According to ML-r2SCAN+rVV10, amorphous Bi80Co20 oxide (remark: a learned potential made the glass) has a formation energy of -1.3 eV per atom. At the ML-r2SCAN+rVV10 level, amorphous Pd41Al31La28 oxide (remark: a learned potential made the glass) shows a formation energy of -2.5 eV per atom. At the ML-r2SCAN+rVV10 level, a-TiO2–La2O3–HfO2 (72.5 mol% TiO2, 9.9 mol% La2O3, 17.6 mol% HfO2) (remark: a learned potential made the glass) shows a formation energy of -3.5 eV per atom. At the ML-r2SCAN+rVV10 level, amorphous Ni49H51 at 1.947 g/cm³ (remark: a learned potential made the glass) shows a formation energy of 0.1 eV per atom. At the ML-r2SCAN+rVV10 level, a-Ge22Si6Se72 (at.%) (remark: a learned potential made the glass) shows a formation energy of -0.2 eV per atom. According to ML-r2SCAN+rVV10, a-ZnO–SiO2 (83 mol% ZnO, 17 mol% SiO2) (remark: a learned potential made the glass) has a formation energy of -1.9 eV per atom. According to ML-r2SCAN+rVV10, a-HfO2–Nb2O5–SrO (83.2 mol% HfO2, 8.1 mol% Nb2O5, 8.6 mol% SrO) (remark: a learned potential made the glass) has a formation energy of -3.6 eV per atom. At the ML-r2SCAN+rVV10 level, amorphous Al45Sb37Zn18 oxide (remark: a learned potential made the glass) shows a formation energy of -2.3 eV per atom. According to ML-r2SCAN+rVV10, a-Si0.77Zr0.23O0.33N1.11 (remark: a learned potential made the glass) has a formation energy of -1.6 eV per atom. At the ML-r2SCAN+rVV10 level, a-GeO2–ZrO2 (79 mol% GeO2, 21 mol% ZrO2) (remark: a learned potential made the glass) shows a formation energy of -2.1 eV per atom. According to ML-r2SCAN+rVV10, a-Al2O3–SiO2–HfO2 (24.2 mol% Al2O3, 41 mol% SiO2, 34.8 mol% HfO2) (remark: a learned potential made the glass) has a formation energy of -3.3 eV per atom. At the ML-r2SCAN+rVV10 level, a-HfO2–Y2O3–ZnO (44.2 mol% HfO2, 22.7 mol% Y2O3, 33.1 mol% ZnO) (remark: a learned potential made the glass) shows a formation energy of -3.3 eV per atom. At the ML-r2SCAN+rVV10 level, a-MgO–In2O3–SrO (73.3 mol% MgO, 16.3 mol% In2O3, 10.5 mol% SrO) (remark: a learned potential made the glass) shows a formation energy of -2.5 eV per atom. According to ML-r2SCAN+rVV10, amorphous C48Si36H16 at 2.317 g/cm³ (remark: a learned potential made the glass) has a formation energy of 0.2 eV per atom. According to ML-r2SCAN+rVV10, amorphous Hf60Y40 oxynitride with 8% N (remark: a learned potential made the glass) has a formation energy of -3.6 eV per atom. At the ML-r2SCAN+rVV10 level, amorphous Sn48In36Sb16 oxide (remark: a learned potential made the glass) shows a formation energy of -1.7 eV per atom.